ML-DFT (r2SCAN) gives Ta3Nb4Au (Pmmm) a longitudinal sound speed of 4.55 km/s. ML-DFT (r2SCAN) gives Ta5Hf4 (I4/mmm) a longitudinal sound speed of 3.76 km/s. ML-DFT (r2SCAN) predicts that Sm(SeO3)Cl (Pnma) has a longitudinal sound speed of 3.84 km/s. ML-DFT (r2SCAN) gives MgZrCo4PIr2 (Cm) a longitudinal sound speed of 5.24 km/s. ML-DFT (r2SCAN) predicts that Mg2NiSc (Cmcm) has a longitudinal sound speed of 5.50 km/s. ML-DFT (r2SCAN) gives MnVZn (Pnma) a longitudinal sound speed of 5.17 km/s. ML-DFT (r2SCAN) predicts that CdBaPBr (P4/nmm) has a longitudinal sound speed of 3.52 km/s. ML-DFT (r2SCAN) gives ThMn7Zn12Ga14Pt35 (I4/mmm) a longitudinal sound speed of 4.21 km/s. ML-r2SCAN+rVV10 predicts that RhNiEr2Sb2 (P4/mnc) has a longitudinal sound speed of 4.27 km/s. ML-DFT (r2SCAN) gives IrCGaAl (Cmme) a longitudinal sound speed of 5.73 km/s. ML-DFT (r2SCAN) gives Al6Rh5Ti (Immm) a longitudinal sound speed of 6.59 km/s. ML-DFT (r2SCAN) predicts that Zn7Ru (Fm-3m) has a longitudinal sound speed of 4.77 km/s.